Machine-learning estimates, not calculations

According to ML-estimated HSE06 hybrid DFT, the Si–As complex (Siᵢ–As_C) in 4H-silicon carbide (remark: shallow levels aren't counted) has an ε(2+/+) − E_v of 1.81 eV.
According to estimated HSE06 hybrid DFT, the Nb–F complex (Nb_Cd–F_Te) in zincblende cadmium telluride (remark: shallow levels aren't counted) has an ε(2+/+) − E_v of 1.02 eV.
At the estimated HSE06 hybrid DFT level, vanadium at an interstitial site complexed with substitutional Ti on the Hf site in monoclinic hafnium dioxide [P2₁/c] (remark: shallow levels aren't counted) shows an ε(+/0) − E_v of 3.55 eV.
At the ML-predicted HSE06 hybrid DFT level, an aluminum divacancy (Va_Al–Va_Al) in alpha-aluminium oxide (remark: shallow levels aren't counted) shows an ε(3−/4−) − E_v of 2.39 eV.
According to ML-estimated HSE06 hybrid DFT, the Ni–Ca complex (Ni_Ga–Ca_Ga) in wurtzite gallium(III) nitride (remark: shallow levels aren't counted) has an ε(+/0) − E_v of 0.2 eV.
According to estimated HSE06 hybrid DFT, the Be–Fe complex (Beᵢ–Fe_Al) in w-aluminum nitride (remark: shallow levels aren't counted) has an ε(+/−) − E_v of 4.49 eV.
At the estimated HSE06 hybrid DFT level, the N–Ge complex (N_O–Ge_Ti) in rutile (titania) (remark: shallow levels aren't counted) shows an ε(5+/4+) − E_v of 1.54 eV.
According to ML-estimated HSE06 hybrid DFT, the Li–H complex (Liᵢ–Hᵢ) in cubic zinc telluride (remark: shallow levels aren't counted) has an ε(2+/0) − E_v of 0.69 eV.